ML-r2SCAN+rVV10 with HSE06 band edges predicts that V(110) in contact with Bi2O3(010) has a Φ_Bn of 0.94 eV. ML-DFT (r2SCAN) gives BaZn3O4 (space group Pmn21) an electron effective mass m* of 0.29 m_0. ML-hybrid DFT (HSE06) gives ErMoO4Cl (space group P-1) (remark: 4f levels left out) a predicted energy band gap of 3.87 eV. ML-r2SCAN+rVV10 gives KNaBeCl4 (space group P21/m) an electron effective mass m* of 0.44 m_0. ML-r2SCAN+rVV10 predicts that a-Zn25Te75 (remark: a learned potential made the glass) has a Young's modulus E of 23.9 GPa. ML-r2SCAN+rVV10 predicts that a film of YP(100) on InPO4(011) (remark: this method failed a lab check) has an ideal work of separation of 1.12 J/m2. ML-DFT (r2SCAN) predicts that GdTeO4Br (space group P-1) (at 300 K) has a monoisotopic lattice thermal conductivity of 1.16 W/mK. ML-r2SCAN+rVV10 gives Mn7Al8CrPd6Pt42 (10-2) (space group P-1) an E_vac − E_F of 5.14 eV.